La3Al–ZrO2 interface by ML-r2SCAN (remark: a learned potential made the glass) → work of adhesion Wad for rigid separation 3.66 J m-2
Ti3Ba–Al2O3 interface by ML-r2SCAN (remark: a learned potential made the glass) → work of adhesion Wad for rigid separation 2.24 J m-2
largely disordered PtY–HfSiO4 interface by ML-r2SCAN (remark: a learned potential made the glass) → work of adhesion Wad for rigid separation 2.76 J m-2
largely disordered AuTi–Al2O3 interface, with 4.5 interfacial O atoms per nm² by ML-r2SCAN (remark: a learned potential made the glass) → work of adhesion Wad for rigid separation 2.74 J m-2
crystalline Ta3InN4 on amorphous ZrO2 by ML-r2SCAN (remark: a learned potential made the glass) → work of adhesion Wad for rigid separation 1.25 J m-2
crystalline Sr3Nb–HfO2 interface, with 4.5 interfacial O atoms per nm² by ML-r2SCAN (remark: a learned potential made the glass) → work of adhesion Wad for rigid separation 2.99 J m-2
largely disordered Hf3Pd–Al2O3 interface, with 2 interfacial O atoms per nm² by ML-r2SCAN (remark: a learned potential made the glass) → work of adhesion Wad for rigid separation 3.71 J m-2
Ta3Mg–ZrO2 interface, with 2 interfacial O atoms per nm² by ML-r2SCAN (remark: a learned potential made the glass) → work of adhesion Wad for rigid separation 3.32 J m-2
Al3Si–HfSiO4 interface by ML-r2SCAN (remark: a learned potential made the glass) → work of adhesion Wad for rigid separation 1.40 J m-2
Ru3C on amorphous HfSiO4 by ML-r2SCAN (remark: a learned potential made the glass) → work of adhesion Wad for rigid separation 1.01 J m-2
crystalline AlRu–HfSiO4 interface, with 7 interfacial O atoms per nm² by ML-r2SCAN (remark: a learned potential made the glass) → work of adhesion Wad for rigid separation 1.72 J m-2
Au3Ga–Al2O3 interface by ML-r2SCAN (remark: a learned potential made the glass) → work of adhesion Wad for rigid separation 0.84 J m-2